{"compound": "Mg4P2Te", "space_group": "I-42d, No. 122", "method": "ML-r²SCAN+rVV10 and r²SCAN", "hole Frohlich coupling": 1.20}
{"compound": "Ga4SiO8", "space_group": "C2/m, No. 12", "method": "ML-r2SCAN meta-GGA", "hole Frohlich coupling": 6.2}
{"compound": "ZnCa3Si5O14", "space_group": "P321, No. 150", "method": "ML-r2SCAN meta-GGA", "hole Frohlich coupling": 10.0}
{"compound": "InAu31S16", "space_group": "R-3m, No. 166", "method": "ML-r2SCAN meta-GGA", "hole Frohlich coupling": 0.51}
{"compound": "TaYCa2O6", "space_group": "P6_3, No. 173", "method": "ML-r2SCAN meta-GGA", "hole Frohlich coupling": 5.4}
{"compound": "BaTi8GeO19", "space_group": "Cm", "method": "ML-r2SCAN meta-GGA", "hole Frohlich coupling": 5.8}
{"compound": "Ca2NCl", "space_group": "R-3m, No. 166", "method": "ML-r2SCAN meta-GGA", "hole Frohlich coupling": 6.7}
{"compound": "AlIn2AsSe3", "space_group": "P222_1, No. 17", "method": "ML-r²SCAN+rVV10 and r²SCAN", "hole Frohlich coupling": 1.03}
{"compound": "Ti3Gd4O12", "space_group": "P-1, No. 2", "method": "ML-r2SCAN meta-GGA", "hole Frohlich coupling": 5.4}
{"compound": "Tb2OSe2", "space_group": "P2_1/c, No. 14", "method": "ML-r2SCAN meta-GGA", "hole Frohlich coupling": 1.70}
{"compound": "AlAuCaF6", "space_group": "P312, No. 149", "method": "ML-r2SCAN meta-GGA", "hole Frohlich coupling": 12.8}
{"compound": "Fe3CuGeSe7", "space_group": "P63", "method": "ML-r²SCAN+rVV10 and r²SCAN", "hole Frohlich coupling": 0.41}
{"compound": "PdSrTeO6", "space_group": "P312, No. 149", "method": "ML-r2SCAN meta-GGA", "hole Frohlich coupling": 4.4}
{"compound": "Tm2Ba3O5Cl2", "space_group": "I4/mmm, No. 139", "method": "ML-r2SCAN meta-GGA", "hole Frohlich coupling": 6.4}
{"compound": "InSmTe3", "space_group": "P4/mmm, No. 123", "method": "ML-r²SCAN+rVV10 and r²SCAN", "hole Frohlich coupling": 0.88}
{"compound": "HgSn2CdMg2S6", "space_group": "C2/c, No. 15", "method": "ML-r²SCAN+rVV10 and r²SCAN", "hole Frohlich coupling": 1.73}